{"compound": "Al₂Se₂S", "space_group": "Cc", "method": "ML-DFT-r2SCAN", "bulk modulus [GPa]": 33.3}
{"compound": "RbY2AgO4", "space_group": "Cmcm", "method": "ML-r2SCAN+rVV10, without spin-orbit coupling, over all directions", "electron effective mass [m_e]": 0.88}
{"compound": "Sc₃LiRb₂S₆", "space_group": "P3̄m1", "system": "gold-on-lithium substitution (AuLi)", "method": "ML-DFT-HSE06", "remark": "further charges may be stable", "transition level above valence band (+1/0) [eV]": 0.92}
{"compound": "Dy₅Zn₃B₃Ru₃", "space_group": "F222", "method": "ML-PBEsol + spin-orbit coupling", "resistivity at 300 K [μΩ cm]": 114}